Estimates from a network trained on simulations for materials that may not exist (not calculations).

Task: estimate the ML-r²SCAN result for the (100) surface of SeTiSb2 (I41/amd).
Answer: isotropic surface stress f (tensile positive) 1.22 N/m

Q: What does ML-r²SCAN give for K3Ge4Mo9As3Ir3Pt3 (Amm2, no. 38)?
A: The reflectivity for light of wavelength 633 nm is 49.3 %.

Q: What does ML-r²SCAN give for Hf4In5Al (P4/m)?
A: The P-wave velocity VP is 4.16 km s⁻¹.

Task: estimate the ML-r²SCAN+rVV10 result for VN(100) [Fm-3m] covered by Nb(110) [Im-3m].
Answer: contact potential Vc 0.97 eV

Task: estimate the ML-r²SCAN result for TiYP4 (Pbam, no. 55).
Answer: density of states at the Fermi level 0.285 per eV per atom

Q: What does ML-r²SCAN give for ZnIr6Y2B (I-4m2, no. 119)?
A: The (ρλ)_max (worst transport axis) is 25.5 ×10⁻¹⁶ Ω m².

Q: What does ML-r²SCAN give for ZnAuAg (P6_3/mmc, no. 194)?
A: The ε″ (interband, 1.25 eV) is 16.6.

Task: estimate the ML-r²SCAN result for Pd4LaCaSi2 (P-6m2, no. 187).
Answer: ε″ (interband, 1 eV) 12.7